Approximate values from a learned model (not simulated directly):

Nb (110)/scheelite-structured PbWO4 (101) interface / ML-r2SCAN+rVV10 (remark: this method failed a lab check) / work of separation: 1.36 J/m²
PdCoO2/GaN (10-10) interface / ML-r2SCAN meta-GGA / interface energy: -0.45 J/m²
amorphous cobalt-tantalum-iron-boron (63 at.% Co, 17 at.% Ta, 15 at.% Fe and 5 at.% B) / ML-r2SCAN meta-GGA (remark: a learned potential made the glass) / density: 10.72 g/cm³
ZnInPTe (Pmn2_1) / ML-r2SCAN meta-GGA / mean lattice thermal conductivity with one isotope of each element at 300 K by the Boltzmann equation in r2SCAN: 14.5 W/(m K)
BiSc7Se12 (C2/m) / ML-HSE06 hybrid DFT / electronic permittivity: 8.3
LaPd2Al4Si (P4/nmm) / ML-r2SCAN meta-GGA / predicted band gap: 0.00 eV
SrY2FeTe5 (I4/mcm), (112) facet / an ML model of the study of adsorption in HSE06 (starting from r2SCAN+rVV10's structures) / adsorption energy of CO by HSE06: -0.75 eV
Mg2Al2In2Cu (P4/mmm), (105) facet / ML-RPBE / adsorption energy of N by RPBE: -0.54 eV